Machine-learning estimates for materials that may not exist.

Within ML-r2SCAN+U, Nb2AlSn3Mo3O18 (P42nm) is found to have an estimated band gap volume deformation potential of 0.85 eV.

Hf3Zr6Sc3Sn3Os2 (P-62m) was studied in ML-r²SCAN, where its speed of sound (longitudinal) equals 4.60 km s⁻¹.